Surrogate-model predictions

- Ta2C(0001) (anti-CdI2 structure)/Sn(100) interface: ML-estimated r2SCAN+rVV10 (remark: this method has passed no lab check, and failed one on pairs that react) interfacial cleavage energy 3.23 J/m2
- I4/mcm Ta5Ge3(101) on Fm-3m Au(111): ML-estimated r2SCAN+rVV10 work of separation (WoS) 2.92 J/m2
- P6_3/mcm Zr5Al3C(0001) on R-3m KHoS2(0001): ML-estimated r2SCAN+rVV10 (remark: this method failed a lab check: work of separation) work of separation (WoS) 1.17 J/m2
- Im-3m K(100) on P63/mmc Ho(0001): ML-estimated r2SCAN+rVV10 work of separation (WoS) 0.72 J/m2
- P6_3/mmc Ti3Al(0001) on P-6m2 LiPd(0001): ML-estimated r2SCAN+rVV10 work of separation (WoS) 4.23 J/m2
- GeO2(100) (rutile structure)/Cu3Au(111) interface: ML-estimated r2SCAN+rVV10 (remark: this method failed a lab check: a work of adhesion's change between two substrates) interfacial cleavage energy 0.7 J/m2
- Pmmn Ag3Sn(100) on Pm-3m PdCu3(100): ML-estimated r2SCAN+rVV10 work of separation (WoS) 2.67 J/m2
- R-3 CrCl3(0001) on 4H SiC(0001)A: ML-estimated r2SCAN+rVV10 work of separation (WoS) 0.54 J/m2
- P-31c Ti3O(0001) on P-3m1 BaMg2As2(0001): ML-estimated r2SCAN+rVV10 (remark: this method failed a lab check: work of separation) work of separation (WoS) 1.81 J/m2
- I4/mmm In(110) on Pm-3m Ni3Si(110): ML-estimated r2SCAN+rVV10 work of separation (WoS) 3.2 J/m2
- Fd-3m YRh2(100) on I-42m Ag2ZnSnS4(103): ML-estimated r2SCAN+rVV10 (remark: this method failed a lab check: work of separation) work of separation (WoS) 3.15 J/m2
- P6_3/mcm Nb5N6(0001) on Pm-3m HoHg(111): ML-estimated r2SCAN+rVV10 work of separation (WoS) 3.34 J/m2
- Fm-3m ScAs(100) on I-42d CuGaS2(110): ML-estimated r2SCAN+rVV10 (remark: this method failed a lab check: work of separation) work of separation (WoS) 0.95 J/m2
- I4_1md TaAs(103) on Pm-3m MgAu(110): ML-estimated r2SCAN+rVV10 work of separation (WoS) 1.45 J/m2
- R-3c LaAlO3(10-14) on Fm-3m KCl(110): ML-estimated r2SCAN+rVV10 work of separation (WoS) 0.55 J/m2
- P4/mmm PdHg(110) on Cmcm NiB(111): ML-estimated r2SCAN+rVV10 work of separation (WoS) 2.27 J/m2
- Pm-3m Ni3Si(111) on Pm-3m NdHg(111): ML-estimated r2SCAN+rVV10 work of separation (WoS) 2.67 J/m2
- Fd-3m HfW2(111) on Pm-3m TiRu(100): ML-estimated r2SCAN+rVV10 work of separation (WoS) 5.32 J/m2
- P63/mcm Hf5Si3(10-10) on Fd-3m HfW2(110): ML-estimated r2SCAN+rVV10 work of separation (WoS) 6.32 J/m2
- P63/mmc Cr2AlC(0001) on R-3m B13C2(0001): ML-estimated r2SCAN+rVV10 work of separation (WoS) 5.32 J/m2
- I-42d ZnCN2(100) on P4_2/mnm GeO2(101): ML-estimated r2SCAN+rVV10 work of separation (WoS) 0.91 J/m2
- I4/mmm Y2BiO2(001) on P4_2/ncm AuBr(001): ML-estimated r2SCAN+rVV10 (remark: this method failed a lab check: work of separation) work of separation (WoS) 2.74 J/m2
- Pnma Co2Si(100) on R-3m RbDyO2(10-14): ML-estimated r2SCAN+rVV10 (remark: this method failed a lab check: work of separation) work of separation (WoS) 1.83 J/m2
- Im-3m Li(111) on I4/mcm W5Si3(110): ML-estimated r2SCAN+rVV10 work of separation (WoS) 2.45 J/m2
- Pmmn Ag3Sn(001) on P6_3/mmc TlInS2(10-10): ML-estimated r2SCAN+rVV10 (remark: this method failed a lab check: work of separation) work of separation (WoS) 0.55 J/m2
- Fm-3m Ag(100) on Pnma SrNbO3(101): ML-estimated r2SCAN+rVV10 work of separation (WoS) 1.42 J/m2
- Pm-3m YMg(100) on Pbcn FeAl3Si2(001): ML-estimated r2SCAN+rVV10 work of separation (WoS) 2.79 J/m2
- Im-3m Nb(111) on P-3m1 HfTe2(0001): ML-estimated r2SCAN+rVV10 work of separation (WoS) 1.71 J/m2
- P4/nmm CuMnAs(001) on P2_1/m ZrSe3(001): ML-estimated r2SCAN+rVV10 (remark: this method failed a lab check: work of separation) work of separation (WoS) 1.36 J/m2
- Fm-3m HoTe(100) on Pm-3m LaB6(111): ML-estimated r2SCAN+rVV10 work of separation (WoS) 1.12 J/m2
- P6_3/mmc Er(10-10) on Fm-3m ScS(100): ML-estimated r2SCAN+rVV10 work of separation (WoS) 1.62 J/m2
- Im-3m Nb(110) on P6_3/mmc La(0001): ML-estimated r2SCAN+rVV10 work of separation (WoS) 2.71 J/m2